Estimated by a model fitted to DFT

estimated HSE predicts that an iodine-on-oxygen substitution complexed with lithium in an interstitial position in monoclinic HfO₂ has an association energy for I_O⁺⁵ + Liᵢ⁺¹ -> (I_O–Liᵢ)⁺⁶ (energy cost of separating the pair) of -0.66 eV.
ML-HSE gives Mg on Sc's site next to interstitial Na in cubic Sc2O3 in Ia-3 an association energy for Mg_Sc⁻¹ + Naᵢ⁺¹ -> (Mg_Sc–Naᵢ)⁰ (energy cost of separating the pair) of 0.59 eV.
ML-predicted HSE predicts that an iron-on-aluminum substitution complexed with chromium in an interstitial position in alpha-Al₂O₃ has an association energy for neutral defects (energy cost of separating the pair) of 2.52 eV.
ML-estimated HSE predicts that a substitutional selenium dopant complexed with chlorine in an interstitial position in diamond-cubic Ge in Fd3̄m has an association energy for neutral defects (energy cost of separating the pair) of 1.09 eV.